To the reader: each result here is what a machine-learned model estimates the named functional would give, not a calculation or measurement. Some random noise has been added.

Property: defect binding energy (pair and separate parts all uncharged, positive means bound); system: the nearest-neighbour configuration of the Be-on-Si substitution and a single Sc atom replacing Si in SiGe (F-43m); ML-predicted HSE06 value: about 0.66 eV.
For Se substituting for O paired with the Sn_Zr substitutional defect at nearest-neighbour distance in zircon, ZrSiO4, we find the ML-predicted HSE06 binding energy (cost of moving the two defects far apart, all species neutral) to be 1.0 eV.
The table lists the ML-predicted r2SCAN+rVV10 interfacial work of separation (both surfaces relaxed, impurity retained by the one that binds it more strongly) for Ru-ended caesium chloride-type RuSi(111) coated with CuAu(101), with a sheet density of 5.9e14 H atoms per cm² at the boundary (remark: this method has passed no lab check, and failed one on pairs that react) as 2.57 J/m2.
In this work, the interfacial segregation energy (energy at the preferred interface site, taking the semiconductor interior as zero) for one Mo atom in an interstitial position sitting between the WGe2 film and the Ge(111) surface (remark: an idealized interface) at the ML-predicted r2SCAN level is about -2.7 eV.
ML-predicted HSE06 puts the binding energy of the added interstitial for the complex formed when one Pd atom in an interstitial position joins a monovacancy with three C substituted in its first shell in germanium (remark: all defects neutral) at 2.6 eV.
Within ML-predicted r2SCAN, the interfacial work of separation (both surfaces relaxed, impurity retained by the one that binds it more strongly) for RuAl(110) deposited over O impurities at 6.2e14 cm⁻² on LaAlO3(10-14) (rhombohedral perovskite structure) (remark: not checked against measurements) comes to 1.8 J/m2.
Note on Sn(100) on matlockite-type LaOBr(001) with 1.4e15 B atoms per square centimetre trapped beneath the film (remark: this method failed a lab check: a work of adhesion's change between two substrates): work of adhesion (energy per area to part the interface into relaxed surfaces, leaving the impurity where the energy is lower) with ML-predicted r2SCAN+rVV10 is about 0.36 J/m2.
Based on ML-predicted HSE06, the total cluster binding energy for a vacancy with three Be and one C on neighbouring lattice sites in Ge (remark: all defects neutral) is estimated at 1.6 eV.
Checked the ML-predicted r2SCAN segregation energy (minimum dopant energy over interface sites minus its energy within the semiconductor) for a single Na interstitial at the boundary between SiGe(110) and a film of ZrGe2 (remark: an idealized interface) and got -1.4 eV.
Note on the Br_O substitutional defect with a vacant O site as its nearest neighbour in Sc2O3 (Ia-3): defect binding energy (pair and separate parts all uncharged, positive means bound) with ML-predicted HSE06 is -0.63 eV.
ML-predicted r2SCAN puts the interface segregation energy (lowest-energy interface site minus semiconductor bulk site) for the amorphous PrYO3/Ge(001) interface with one Sc atom in an interstitial position (remark: an idealized interface; a learned potential made the glass) at about -3.7 eV.
The value we adopt for the ML-predicted r2SCAN segregation energy (minimum dopant energy over interface sites minus its energy within the semiconductor) of one vanadium atom in an interstitial position at an interface site in the NbCo2Ga/Si(001) stack (remark: an idealized interface) is -1.7 eV.
For the defect binding energy (pair and separate parts all uncharged, positive means bound) of the Bi-on-N substitution with Ba substituting for Si as its nearest neighbour in β-Si3N4, ML-predicted HSE06 yields 2.8 eV.
Here the separation energy per unit area (after relaxation, impurity kept on the side that minimizes the energy) for Cd(0001) on Al2O3(100) (β-gallia structure) with 8.2 Cr atoms per square nanometre between them (remark: this method failed a lab check: a work of adhesion's change between two substrates) is given by ML-predicted r2SCAN+rVV10 as about 0.59 J/m2.
The entry for wurtzite GaN containing an extra N atom between lattice sites and a vacancy left by a missing Ga atom as nearest neighbours (remark: all defects neutral) records the ML-predicted HSE06 pairwise binding energy as 3.8 eV.
Estimated total association energy (energy released when the vacancy and all dopants come together, all species neutral) for the dopant-decorated vacancy Al3NV in Si (ML-predicted HSE06): about 5.6 eV.
